{"formula": "CaPF5", "sg": "P21/c, #14", "xc": "ML-HSE06", "estimated E_g [eV]": 6.58}
{"formula": "BaLa2TiN4", "sg": "Cmcm", "xc": "ML-HSE06", "estimated E_g [eV]": 1.98}